# ML estimates for real and hypothetical materials (not first-principles results)

| crystal | space group | theory | remark | estimated band gap [eV] |
|---|---|---|---|---|
| SrPbS4 | P4/nbm | ML-HSE06 | - | 1.71 |
| N7H3F3O2 | P2_1/c | ML-HSE06 | - | 4.52 |
| K7Li4Ce3Sc3Se16 | P2_1 | ML-HSE06 | - | 1.71 |
| Th2CdZnSb2N2 | R-3m | ML-HSE06 | - | 0.61 |
| Ag9BRu2S24 | P21 | ML-HSE06 | - | 1.56 |
| AuAs2Cl | Cmcm | ML-HSE06 | - | 0.12 |
| Sr3Sc4Sn9Se18 | P3m1 | ML-HSE06 | - | 0.91 |
| Ag3AsS2O | R3c | ML-DD-RSH-CAM | - | 2.27 |
| Rb2ZnSnTe4 | I-42m | ML-HSE06+D3 | - | 1.42 |
| Ga3AsO3 | P-62c | ML-G0W0 with spin-orbit coupling | - | 1.94 |
| TlAgCu2F4 | I222 | ML-HSE06 | - | 2.88 |
| Rb2ZnMnCl6 | Fm-3m | ML-HSE06 | - | 3.40 |
| Ir(IO3)3 | P6_3 | ML-HSE06 | - | 3.10 |
| InTaF3 | P4mm | ML-HSE06 | - | 0.00 |
| Y4PdCu3 | Pmm2 | ML-HSE06 | - | 0.00 |
| C3H8CaNO7P | P2_1 | ML-G0W0 with spin-orbit coupling | - | 8.56 |
| KCa11Ru4H24O3F | P4/m | ML-HSE06 | - | 3.96 |
| Cr6Rh5Ir | Immm | ML-HSE06 | - | 0.00 |
| CuTi16Os3Se40 | P1 | ML-HSEsol | - | 0.14 |
| DyLu3Se6 | P-4 | an ML model of an optimally tuned hybrid | 4f levels left out | 2.30 |
| ordered HgSe0.75S0.25 | P3_221 | ML-HSE06 | - | 1.75 |
| Ca2PtO4 | P2_1/m | ML-HSE06 | - | 2.62 |
| Na19La13Pr8O40 | P1 | ML-HSE06 | 4f levels left out | 1.52 |
| SrSb4O11 | P422 | ML-HSE06 | - | 3.21 |